Surrogate-model predictions

| Formula | Space group | System | Method | Remark | Result |
|---|---|---|---|---|---|
| baddeleyite-type HfO2 | - | complex of Lu in place of one Hf atom and interstitial N | surrogate HSE06 | shallow levels aren't counted | ε(+2/+1) referenced to the valence band edge 1.25 eV |
| 4H-SiC | P63mc | single Cl atom replacing C with a single Li interstitial as its nearest neighbour | ML-predicted HSE06 | shallow levels aren't counted | transition level for +2/+1 relative to the VBM 2.3 eV |
| α-Al2O3 | - | substitutional Sb on the Al site paired with Si occupying one Al site at nearest-neighbour distance | surrogate HSE06 | shallow levels aren't counted | +3/+1 charge-state transition energy above the VBM 4.09 eV |